Machine-learning estimates, not calculations

Calculations on substitutional Na on the Zn site neighboring substitutional Sn on the In site in ZnGaInO4 (P2/m) (compositionally ordered alloy) with estimated HSE yield an E_bind (neutral pair from neutral constituents, positive means attraction) of 2.96 eV.